Estimates for ideal, clean interfaces

At the estimated r2SCAN+rVV10 level, cubic SrTiO$_{3}$(110)/double perovskite Ca$_{3}$WO$_{6}$(001) shows a work of separation of 1.63 J/m^2.
According to estimated r2SCAN+rVV10, cubic PtSn$_{2}$(111)/tetragonal Ir$_{3}$Si(110) has a work of separation of 3.07 J/m^2.
According to estimated r2SCAN+rVV10, orthorhombic Cu$_{3}$Sn(100)/rhombohedral Ge$_{4}$As$_{2}$Te$_{7}$(0001) (remark: this method failed a lab check: work of separation) has a work of separation of 0.68 J/m^2.
According to estimated r2SCAN+rVV10, CsCl-type ThTe(110)/orthorhombic LaRh(010) has a work of separation of 1.47 J/m^2.
According to estimated r2SCAN+rVV10, fcc Pt(111)/cubic GaSb(111)A (remark: this method failed a lab check: work of separation) has a work of separation of 2.6 J/m^2.
According to estimated r2SCAN+rVV10, Pm-3m BaMoO3(100) on P63/mmc Zr(0001) has a work of separation of 3.7 J/m^2.
According to estimated r2SCAN+rVV10, Sc-terminated ScB$_{2}$(11$\bar{2}$1) with a Tl(0001) overlayer (remark: this method has passed no lab check, and failed one on pairs that react) has a work of separation of 1.3 J/m^2.
According to estimated r2SCAN+rVV10, orthorhombic ZnGeN$_{2}$(100)/cubic ZrO$_{2}$(111) has a work of separation of 1.68 J/m^2.
According to estimated r2SCAN+rVV10, Fm-3m Co2MnSn(100) on R32 Ni3Se2(10-11) has a work of separation of 2.82 J/m^2.
At the estimated r2SCAN+rVV10 level, tetragonal MoSi$_{2}$(001)/rhombohedral ZnPdF$_{6}$(12$\bar{3}$2) (remark: this method failed a lab check: work of separation) shows a work of separation of 4.4 J/m^2.
At the estimated r2SCAN+rVV10 level, Cc Cu2SiS3(010) on Pnma SnSe(100) shows a work of separation of 0.28 J/m^2.
According to estimated r2SCAN+rVV10, L12 NbIr$_{3}$(111)/hexagonal TaB$_{2}$(0001) has a work of separation of 5.78 J/m^2.